Estimated by a model fitted to DFT

Q: What does ML-predicted r2SCAN+rVV10 give for tetragonal Pd$_4$Se(001) deposited on 4H SiC(11$\bar{2}$0) (remark: this method failed a lab check: work of separation)?
A: The W$_{sep}$ is 3.5 J/m^2.

Task: estimate the ML-predicted r2SCAN+rVV10 result for P4/mmm FePt(100) on Pbcn V2C(111).
Answer: W$_{sep}$ 4.9 J/m^2

Q: What does ML-predicted r2SCAN+rVV10 give for tetragonal Mo$_2$N(100) deposited on monoclinic LaNbO$_4$(010) (remark: this method failed a lab check: work of separation)?
A: The W$_{sep}$ is 1.1 J/m^2.

Q: What does ML-predicted r2SCAN+rVV10 give for tetragonal NbTe$_4$(110) deposited on orthorhombic KO(010) (remark: this method failed a lab check: work of separation)?
A: The W$_{sep}$ is 0.2 J/m^2.

Task: estimate the ML-predicted r2SCAN+rVV10 result for B2 PrHg(110) deposited on cubic LaRu$_2$(111).
Answer: W$_{sep}$ 2.4 J/m^2

Q: What does ML-predicted r2SCAN+rVV10 give for t-HfO$_2$(100) deposited on trigonal BeF$_2$(10$\bar{1}$0)?
A: The W$_{sep}$ is 1.6 J/m^2.

Q: What does ML-predicted r2SCAN+rVV10 give for anti-ThCr2Si2-type Gd$_2$BiO$_2$(103) deposited on CaCu5-type ThIr$_5$(10$\bar{1}$0)?
A: The W$_{sep}$ is 2.3 J/m^2.

Q: What does ML-predicted r2SCAN+rVV10 give for cubic Cu$_3$Au(100) deposited on tetragonal Mo$_2$N(001)?
A: The W$_{sep}$ is 3.1 J/m^2.

Task: estimate the ML-predicted r2SCAN+rVV10 result for bcc Cr(110) deposited on hexagonal Ru(10$\bar{1}$1).
Answer: W$_{sep}$ 5.4 J/m^2

Task: estimate the ML-predicted r2SCAN+rVV10 result for L12 NbRh$_3$(100) deposited on tetragonal Ba$_3$TiS$_5$(001) (remark: this method failed a lab check: work of separation).
Answer: W$_{sep}$ 1.6 J/m^2

Q: What does ML-predicted r2SCAN+rVV10 give for body-centered cubic Mo(110) deposited on B3 BeTe(111)B (remark: this method failed a lab check: work of separation)?
A: The W$_{sep}$ is 1.8 J/m^2.

Q: What does ML-predicted r2SCAN+rVV10 give for trigonal SrMg$_2$As$_2$(0001) deposited on cubic SrSe(100)?
A: The W$_{sep}$ is 0.6 J/m^2.

Task: estimate the ML-predicted r2SCAN+rVV10 result for cubic NbO(100) deposited on cubic CoCr$_2$O$_4$(100) (remark: this method failed a lab check: work of separation).
Answer: W$_{sep}$ 3.5 J/m^2

Q: What does ML-predicted r2SCAN+rVV10 give for hexagonal Ru$_7$B$_3$(10$\bar{1}$0) deposited on tetragonal FePd(101)?
A: The W$_{sep}$ is 4 J/m^2.

Q: What does ML-predicted r2SCAN+rVV10 give for Zr(0001) on Ta-ended TaN(0001) (tungsten carbide structure) (remark: this method has passed no lab check, and failed one on pairs that react)?
A: The W$_{sep}$ is 4.6 J/m^2.

Q: What does ML-predicted r2SCAN+rVV10 give for hexagonal Be(0001) deposited on L12 ThRh$_3$(111)?
A: The W$_{sep}$ is 4.1 J/m^2.

Task: estimate the ML-predicted r2SCAN+rVV10 result for bct In(001) deposited on TiSi$_2$(021) (Cmcm).
Answer: W$_{sep}$ 1.4 J/m^2

Task: estimate the ML-predicted r2SCAN+rVV10 result for P63/mmc Be(10-11) on R-3m B6As(10-11) (remark: this method failed a lab check: work of separation).
Answer: W$_{sep}$ 2.6 J/m^2

Task: estimate the ML-predicted r2SCAN+rVV10 result for hexagonal Ru$_2$B$_3$(10$\bar{1}$2) deposited on tetragonal MnF$_2$(100) (remark: this method failed a lab check: work of separation).
Answer: W$_{sep}$ 1.1 J/m^2

Q: What does ML-predicted r2SCAN+rVV10 give for cubic Laves phase YRh$_2$(110) deposited on A15 W(100)?
A: The W$_{sep}$ is 5.1 J/m^2.

Q: What does ML-predicted r2SCAN+rVV10 give for 3C-Ag(111) deposited on monoclinic YNbO$_4$(010) (remark: this method failed a lab check: work of separation)?
A: The W$_{sep}$ is 0.5 J/m^2.

Task: estimate the ML-predicted r2SCAN+rVV10 result for hexagonal Ti$_2$InN(0001) deposited on Co2Si-type Ni$_2$Ge(001).
Answer: W$_{sep}$ 5.1 J/m^2

Task: estimate the ML-predicted r2SCAN+rVV10 result for the rutile-type IrO$_2$(100)/RuAl(110) interface (remark: this method has passed no lab check, and failed one on pairs that react).
Answer: W$_{sep}$ 3.6 J/m^2

Task: estimate the ML-predicted r2SCAN+rVV10 result for Pnma Ba3GeO(010) on R-3m NaInS2(10-14).
Answer: W$_{sep}$ 0.7 J/m^2

Task: estimate the ML-predicted r2SCAN+rVV10 result for the C49-type HfSi$_2$(101)/Y(0001) interface (remark: this method has passed no lab check, and failed one on pairs that react).
Answer: W$_{sep}$ 2.9 J/m^2

Q: What does ML-predicted r2SCAN+rVV10 give for Fm-3m ZrN(100) on Fd-3m Si(111) (remark: this method failed a lab check: work of separation)?
A: The W$_{sep}$ is 2.3 J/m^2.

Task: estimate the ML-predicted r2SCAN+rVV10 result for rhombohedral Ba$_3$As$_2$O$_8$(01$\bar{1}$2) deposited on monoclinic MgWO$_4$(010).
Answer: W$_{sep}$ 0.7 J/m^2

Task: estimate the ML-predicted r2SCAN+rVV10 result for P-3m1 ZrTe2(0001) on Pnma Ca3SiO(110) (remark: this method failed a lab check: work of separation).
Answer: W$_{sep}$ 1 J/m^2

Task: estimate the ML-predicted r2SCAN+rVV10 result for Im-3m Li(110) on Pm-3m BaNbO3(111).
Answer: W$_{sep}$ 1.4 J/m^2

Q: What does ML-predicted r2SCAN+rVV10 give for trigonal Ag$_2$F(10$\bar{1}$0) deposited on orthorhombic NiSi(001)?
A: The W$_{sep}$ is 2.1 J/m^2.

Q: What does ML-predicted r2SCAN+rVV10 give for cubic YZn(110) deposited on body-centered cubic Li(110)?
A: The W$_{sep}$ is 1.5 J/m^2.

Task: estimate the ML-predicted r2SCAN+rVV10 result for Fm-3m Ag(111) on Fddd InOF(100) (remark: this method failed a lab check: work of separation).
Answer: W$_{sep}$ 1.1 J/m^2